Output of a DFT surrogate for materials that may not exist (not calculations):

Task: estimate the ML-r2SCAN result for Al₃Pd₄La₂Si (space group P4̄m2, tetragonal).
Answer: elastic constant (C66) 6.8 GPa

Q: What does ML-r2SCAN give for Rh₄Sc₇Ca₃ (space group C2/m, monoclinic)?
A: The cohesive energy is 4.54 eV/atom.